Approximate values from a learned model (not simulated directly).

According to ML-DFT-r2SCAN, amorphous GeSbTe (atomic ratio Ge:Sb:Te = 26:59:15) (remark: a learned potential made the glass) has a DC dielectric constant of 38.6.
At the ML-DFT-r2SCAN level, Co₄La₅ (C2/m, #12) shows a bulk modulus B_0 of 36.9 GPa.
At the ML-r²SCAN+rVV10 level, amorphous Y₁₈.₆Ti₁₇.₉O₆₃.₆ (remark: a learned potential made the glass) shows an E_form of -3.64 eV per atom.
According to ML-DFT-r2SCAN, Zr₂AlCu₅PtCa (P3m1, #156) has a shear modulus μ of 47.4 GPa.
At the ML-DFT-r2SCAN level, NiGaV3Se8 (R3m) (remark: without LO-TO splitting) shows a maximum zone-center phonon frequency (no LO-TO splitting) of 325 cm⁻¹.
According to ML-DFT-HSE06, ZrRaN₂ (P4/nmm, #129) has a predicted band-gap energy of 2.01 eV.
According to ML-DFT-r2SCAN, the (001) surface of FrAm(SO4)2 (P-1) has an ionization energy of 4.95 eV.
At the ML-DFT-r2SCAN level, CaAlCH (R3̄m, #166) (temperature: 300) shows a mean κ_lat at 300 K with no phonon–isotope scattering (r2SCAN phonon BTE) of 15.9 W/mK.
According to ML-r²SCAN+U, Ni₅Sr₆O₁₅ (R32, #155) has an electron effective mass m* of 7.4 m_0.
At the ML-r²SCAN, quasi-harmonic to first order level, Co₄ThLaC₄ (P4/mmm, #123) shows a r²SCAN orientation-averaged coefficient of linear thermal expansion at 300 K of 7.0 ppm/K.
At the ML-DFT-HSE06 level, La(Th) in ThNBr (P4/nmm, #129) (remark: further charges may be stable) shows a (0/-1) charge transition level above the VBM of 0.34 eV.
According to ML-r²SCAN with HSE06 band edges, v(Na) in GaNaTe₂ (Cmc2₁, #36) (in the growth that favours it most) (remark: further charges may be stable) has a defect formation enthalpy with the Fermi energy at midgap of 0.34 eV.
At the ML-r²SCAN+rVV10 level, the Sr₅Sb₂O₂ (100) surface (Ima2, #46) shows an ionization energy of 2.28 eV.
At the ML-r²SCAN+rVV10 level, As<sub>0.13</sub>Te<sub>0.6</sub>Se<sub>0.2</sub>S<sub>0.07</sub> glass (remark: a learned potential made the glass) shows an E_form of 0.09 eV per atom.
At the ML-r²SCAN+U+rVV10 level, the FePF₂ (210) surface (Pnma, #62) (from the bulk band edges) shows an ionization energy of 5.43 eV.
According to ML-r²SCAN with HSE06 band edges, interstitial F in Dy3O4F (R-3m) (in the growth that favours it most) (remark: further charges may be stable) has a defect formation enthalpy with the Fermi energy at midgap of -0.14 eV.
At the ML-r²SCAN+rVV10 level, the InSb₂ (0001) surface (P3̄m1, #164) shows an E_vac − E_F of 4.70 eV.
At the ML-DFT-r2SCAN level, the (-111) surface of MgH4As2O8 (P-1) (from the bulk band edges) shows an ionization energy of 8.26 eV.
According to ML-DFT-r2SCAN, K₃TlP₂O₈ (I4̄2d, #122) has a formation energy of -2.18 eV per atom.
At the ML-r²SCAN with HSE06 band edges level, N on O's site in Ba3(BO3)As (P63/mmc) (in the growth that favours it most) (remark: further charges may be stable) shows a defect formation enthalpy with the Fermi energy at midgap of 0.79 eV.
At the ML-r²SCAN+rVV10 level, SrInSi2S6 (C2/c) shows a formation energy of -1.05 eV per atom.
At the ML-DFT-r2SCAN level, the (111) surface of VRuGe (F-43m) shows a specific surface energy of 1.70 J m⁻².
At the ML model of a dielectric-dependent hybrid with spin–orbit coupling level, the β-(AlₓIn₁₋ₓ)₂O₃ (x = 0.75)–β-AlInₓGa₁₋ₓO₃ (x = 0.25) heterointerface grown on β-Al₁.₂₅In₀.₅Ga₀.₂₅O₃(001) (remark: this method failed a lab check) shows a ΔE_c (β-AlIn₀.₂₅Ga₀.₇₅O₃ relative to β-Al₁.₅In₀.₅O₃) of -0.27 eV.
At the ML-DFT-HSE06 level, amorphous GaSiSbSe (atomic ratio Ga:Si:Sb:Se = 15:9:12:64) (remark: a learned potential made the glass) shows a predicted E_g (without band tails) of 2.26 eV.